Estimates from a network trained on simulations for real and hypothetical materials:

ML-r2SCAN+rVV10 with HSE06 band edges gives the MgF2(110) (P42/mnm)/SiO2(01-11) (P3221) interface a VBM of MgF2 relative to SiO2 of -1.75 eV.